Crystal	Method	Remark	Result
Ge0.40625Si0.59375/Si0.6875Ge0.28125Sn0.03125 interface, coherently strained to (001)-oriented Si0.75Ge0.25	ML-HSE06+SOC	this method failed a lab check	band offset VBM(Si0.59375Ge0.40625) − VBM(Si0.6875Ge0.28125Sn0.03125) 0.02 eV
InAs0.125P0.4375Sb0.4375/Al0.0625Ga0.9375P0.125Sb0.875 interface, coherently strained to (001)-oriented GaSb	ML-HSE06+SOC	this method failed a lab check	band offset VBM(InAs0.125P0.4375Sb0.4375) − VBM(Al0.0625Ga0.9375P0.125Sb0.875) -0.25 eV
Ga0.75In0.25As/Ga0.25In0.75P interface, coherently strained to (001)-oriented GaAs	ML-HSE06+SOC	this method failed a lab check	band offset VBM(In0.25Ga0.75As) − VBM(In0.75Ga0.25P) 0.48 eV
AlN/In0.25Al0.1875Ga0.5625N on GaN(0001)	ML-HSE06+SOC	this method failed a lab check	band offset VBM(AlN) − VBM(In0.25Al0.1875Ga0.5625N) -0.66 eV
In0.375Ga0.625As/In0.5Ga0.5As on In0.125Ga0.875As(001)	ML-HSE06+SOC	this method failed a lab check	band offset VBM(In0.375Ga0.625As) − VBM(In0.5Ga0.5As) -0.03 eV
In0.125Al0.3125Ga0.5625P/In0.6875Al0.3125As0.9375Sb0.0625 interface, coherently strained to (001)-oriented InAs0.375P0.625	ML-HSE06+SOC	this method failed a lab check	band offset VBM(In0.125Al0.3125Ga0.5625P) − VBM(In0.6875Al0.3125As0.9375Sb0.0625) -0.12 eV
Zn0.875Mg0.125O/Ga0.5625Al0.4375N interface, coherently strained to (0001)-oriented GaN	ML-HSE06+SOC	this method failed a lab check	band offset VBM(Mg0.125Zn0.875O) − VBM(Al0.4375Ga0.5625N) 0.29 eV
CdSe0.375S0.625/InAs interface, coherently strained to (001)-oriented ZnTe	ML-HSE06+SOC	this method failed a lab check	band offset VBM(CdS0.625Se0.375) − VBM(InAs) -1.01 eV
In0.75Ga0.25As0.8125Sb0.1875/MgS on GaSb(001)	ML-HSE06+SOC	this method failed a lab check	band offset VBM(In0.75Ga0.25As0.8125Sb0.1875) − VBM(MgS) 2.15 eV
Al0.75Ga0.25As0.5625P0.4375/In0.1875Ga0.8125As0.75Sb0.25 interface, coherently strained to (001)-oriented AlAs0.9375P0.0625	ML-HSE06+SOC	this method failed a lab check	band offset VBM(Al0.75Ga0.25As0.5625P0.4375) − VBM(In0.1875Ga0.8125As0.75Sb0.25) -1.04 eV
In0.0625Al0.25Ga0.6875As/Al0.6875In0.3125As interface, coherently strained to (110)-oriented GaAs	ML-HSE06+SOC	this method failed a lab check	band offset VBM(In0.0625Al0.25Ga0.6875As) − VBM(In0.3125Al0.6875As) 0.10 eV
Si0.5625Ge0.34375Sn0.09375/In0.5Al0.5As0.125P0.875 interface, coherently strained to (001)-oriented Si0.71875Ge0.1875Sn0.09375	ML-HSE06+SOC	this method failed a lab check	band offset VBM(Si0.5625Ge0.34375Sn0.09375) − VBM(In0.5Al0.5As0.125P0.875) 0.81 eV
GaSb0.5As0.5/In0.5625Al0.4375As0.4375P0.5625 interface, coherently strained to (001)-oriented InP	ML-HSE06+SOC	this method failed a lab check	band offset VBM(GaAs0.5Sb0.5) − VBM(In0.5625Al0.4375As0.4375P0.5625) 0.79 eV
GaP0.25As0.75/Ga0.5In0.5P interface, coherently strained to (001)-oriented GaAs	ML-HSE06+SOC	this method failed a lab check	band offset VBM(GaAs0.75P0.25) − VBM(In0.5Ga0.5P) 0.39 eV
MgTe0.25Se0.75/InSb interface, coherently strained to (001)-oriented InP	ML-HSE06+SOC	this method failed a lab check	band offset VBM(MgSe0.75Te0.25) − VBM(InSb) -2.23 eV
ZnO/Ga0.625Al0.375N interface, coherently strained to (0001)-oriented Cd0.25Zn0.75O	ML-HSE06+SOC	this method failed a lab check	band offset VBM(ZnO) − VBM(Al0.375Ga0.625N) 0.13 eV